Formula & Symmetry & System & Theory & Remark & Result \\
\hline
YVO4 & I41/a & Pt on V's site & ML-hybrid DFT (HSE06) & further charges may be stable & transition level above valence band (+1/0) 1.84 eV \\
K2Pt2Ge & P-3m1 & (10-16) surface & ML-DFT (LDA) & - & work function 2.77 eV \\
NiHf3S6 & R3 & vacancy on the S sublattice, in the growth environment that most promotes this defect & ML-r2SCAN+rVV10 with HSE06 band edges & further charges may be stable & formation energy with Fermi level in mid gap 2.53 eV \\
Ti6Ga4Fe2O21(100) surface & Fd-3m & - & an ML model of the study of adsorption in HSE06+D4 (starting from r2SCAN's structures) & - & adsorption energy of OH by HSE06+D4 1.18 eV \\